According to ML-HSE06, CuTaF6 [R-3] has a clamped-ion dielectric permittivity ε(∞) of 2.8. According to ML-r2SCAN+rVV10, CsCuMgS2 [Cmme] (remark: without LO-TO splitting) has a top zone-centre optical mode of 413 1/cm.